Estimated by a model fitted to DFT

| formula | theory | remark | interfacial work of separation [J/m^2] |
|---|---|---|---|
| Mg (0001)/TaN (10−11) (ε-TaN type) | ML-predicted r2SCAN+rVV10 | this method has passed no lab check, and failed one on pairs that react | 2.07 |
| Cmcm VB (111)/Fm-3m Yb (111) junction | ML-predicted r2SCAN+rVV10 | - | 2.6 |
| Fm-3m HfC (100)/P4/nmm PrOBr (001) junction | ML-predicted r2SCAN+rVV10 | this method failed a lab check: work of separation | 0.34 |
| Fm-3m Pd (110)/P6$_{3}$/mmc GaSe (0001) junction | ML-predicted r2SCAN+rVV10 | this method failed a lab check: work of separation | 1.13 |
| Pm-3m YbIn (110)/Im-3m Cs (100) junction | ML-predicted r2SCAN+rVV10 | - | 0.54 |
| P6$_{3}$/mmc Lu (10-10)/P6$_{3}$/mmc ZrNi$_{3}$ (0001) junction | ML-predicted r2SCAN+rVV10 | - | 3.66 |
| Pm-3m MgAg (100)/Cmcm InPO$_{4}$ (011) junction | ML-predicted r2SCAN+rVV10 | this method failed a lab check: work of separation | 2.03 |
| I4/mcm V$_{5}$Si$_{3}$ (110)/Fm-3m LaTe (100) junction | ML-predicted r2SCAN+rVV10 | - | 1.9 |